Calculated results with some random noise added

wurtzite AlN [P63mc], nearest-neighbour pair of the Si-on-Al substitution and Si occupying one Al site by approximate HSE06 => pair binding energy (Si_Al(+1) + Si_Al(+1) → Si_Al–Si_Al(+2)) -0.88 eV
θ-Al2O3, substitutional Hf on the Al site in the first coordination shell of Hf at a site normally held by Al by approximate HSE06 => thermodynamic charge transition level (+2/+1) from the valence band 4.87 eV
ZrO2 [P21/c], interstitial Sb atom in the +5 charge state, monoclinic by approximate HSE06 (remark: r2SCAN's barrier changed by -0.31 eV from the smaller supercell to the larger, so it may not be converged in the cell's size) => kinetic barrier to long-range diffusion (along [1 0 1]) 2.13 eV
4H-SiC [P63mc], Cl_C-P_Si complex by approximate HSE06 => transition level above valence band (0/-1) 2.65 eV